Approximate values from a learned model for possibly hypothetical materials (not simulated directly):

We ran ML-DFT-r2SCAN on rhombohedral KYO2 (R-3m) (at T = 300 K) and found that its k_L (no isotope scattering) is 9.3 W m-1 K-1.
When trigonal Th2AsON (P3m1) (at T = 300 K) is calculated with ML-DFT-r2SCAN, the k_L (no isotope scattering) is 11.3 W m-1 K-1.
We ran ML-DFT-r2SCAN on orthorhombic Ca3Sn2O7 (Cmc21) (temperature: 300) and found that its lattice contribution to the thermal conductivity at room temperature (directional average, single isotope per element, r2SCAN + BTE) is 5.1 W m-1 K-1.
When monoclinic CeAsO3 (P21/m) (at T = 300 K) is calculated with ML-r2SCAN+U, the k_L (no isotope scattering) is 2.67 W m-1 K-1.
When rhombohedral CoIn(BO3)2 (R-3) (at T = 300 K) is calculated with ML-r2SCAN+U, the k_L (no isotope scattering) is 24.8 W m-1 K-1.
When monoclinic Tl3NpPu2Se6 (Pc) is calculated with ML-r2SCAN+rVV10, the lattice contribution to the thermal conductivity at room temperature (directional average, single isotope per element, r2SCAN + BTE) is 0.67 W m-1 K-1.
We ran ML-r2SCAN+rVV10 on AgMg2AlTe4 (Cmm2) (at 300 K) and found that its k_L (no isotope scattering) is 2.28 W m-1 K-1.
When monoclinic RbAmO2 (C2/c) (at T = 300 K) is calculated with ML-DFT-r2SCAN, the k_L (no isotope scattering) is 3.3 W m-1 K-1.
When monoclinic Li2PoS3 (P21/c) (at T = 300 K) is calculated with ML-DFT-r2SCAN, the k_L (no isotope scattering) is 1.29 W m-1 K-1.
We ran ML-DFT-r2SCAN on Ba5In2As6 (Pbam) and found that its lattice contribution to the thermal conductivity at room temperature (directional average, single isotope per element, r2SCAN + BTE) is 1.57 W m-1 K-1.
We ran ML-r2SCAN+rVV10 on orthorhombic ZnInSbTe (Pmn21) (temperature: 300) and found that its lattice contribution to the thermal conductivity at room temperature (directional average, single isotope per element, r2SCAN + BTE) is 8.5 W m-1 K-1.
When orthorhombic PrGaTe3 (Pnma) is calculated with ML-DFT-r2SCAN, the lattice contribution to the thermal conductivity at room temperature (directional average, single isotope per element, r2SCAN + BTE) is 1.32 W m-1 K-1.
When monoclinic MgCdZnO3 (P21) (at T = 300 K) is calculated with ML-DFT-r2SCAN, the k_L (no isotope scattering) is 11.5 W m-1 K-1.
We ran ML-DFT-r2SCAN on orthorhombic Mg4Hf3O10 (Pbca) and found that its lattice contribution to the thermal conductivity at room temperature (directional average, single isotope per element, r2SCAN + BTE) is 3.20 W m-1 K-1.
When rhombohedral Th5Si3Ge2C10 (R-3) (temperature: 300) is calculated with ML-DFT-r2SCAN, the lattice contribution to the thermal conductivity at room temperature (directional average, single isotope per element, r2SCAN + BTE) is 3.4 W m-1 K-1.
When BaCaCo(PO4)2 (P-1) (at 300 K) is calculated with ML-r2SCAN+U, the k_L (no isotope scattering) is 1.70 W m-1 K-1.
When cubic CsY3F10 (Fm-3m) (at T = 300 K) is calculated with ML-DFT-r2SCAN, the k_L (no isotope scattering) is 2.74 W m-1 K-1.
We ran ML-DFT-r2SCAN on triclinic C9H19O5P (P-1) (at T = 300 K) and found that its k_L (no isotope scattering) is 1.38 W m-1 K-1.
We ran ML-r2SCAN+U on LaGa3(BO3)4 (R32) (at 300 K) and found that its k_L (no isotope scattering) is 5.0 W m-1 K-1.
When monoclinic KGaSeS (Cc) is calculated with ML-DFT-r2SCAN, the lattice contribution to the thermal conductivity at room temperature (directional average, single isotope per element, r2SCAN + BTE) is 0.85 W m-1 K-1.
We ran ML-DFT-r2SCAN on orthorhombic LaSc2CuMoO8 (P212121) and found that its lattice contribution to the thermal conductivity at room temperature (directional average, single isotope per element, r2SCAN + BTE) is 1.90 W m-1 K-1.
When monoclinic Cs4InAlSb2Te2 (C2) (temperature: 300) is calculated with ML-DFT-r2SCAN, the lattice contribution to the thermal conductivity at room temperature (directional average, single isotope per element, r2SCAN + BTE) is 0.42 W m-1 K-1.
When NaSr3VO6 (R-3c) (at 300 K) is calculated with ML-DFT-r2SCAN, the k_L (no isotope scattering) is 3.6 W m-1 K-1.
When orthorhombic CoPdF4 (Pbcn) (at T = 300 K) is calculated with ML-r2SCAN+U, the k_L (no isotope scattering) is 4.5 W m-1 K-1.